Properties predicted by machine learning for materials that may not exist (not simulated directly):

[ML-r²SCAN] Sb2Ir12Si7 in No. 147: estimated E_gap = 0.00 eV
[ML-r2SCAN+U] Sc4Zn5Ga6O20 in No. 227: estimated E_gap = 3.52 eV
[ML-r²SCAN] TiNb8Ni2SnGe2 in No. 38: estimated E_gap = 0.00 eV
[ML-r2SCAN+rVV10] Sr4GaCoBi2Sb2 in No. 59: estimated E_gap = 0.00 eV
[ML-r2SCAN+rVV10] ScP3Se6 in C2/m: estimated E_gap = 0.82 eV
[ML-r2SCAN+U] Ca2FeO3 in No. 12: estimated E_gap = 2.91 eV
[ML-r²SCAN] YGaN3 in Cmcm: estimated E_gap = 0.00 eV
[ML-r2SCAN+rVV10] SiNH in No. 29: estimated E_gap = 5.16 eV
[ML-r²SCAN] Ni10CdP3 in No. 164: estimated E_gap = 0.00 eV
[ML-r2SCAN+rVV10] MgP2O6 in No. 162: estimated E_gap = 6.55 eV
[ML-r2SCAN+rVV10] Al4As2O9 in No. 55: estimated E_gap = 4.25 eV
[ML-r²SCAN] Li3Ca6SmNi9H29 in No. 99 (remark: 4f levels left out): estimated E_gap = 0.00 eV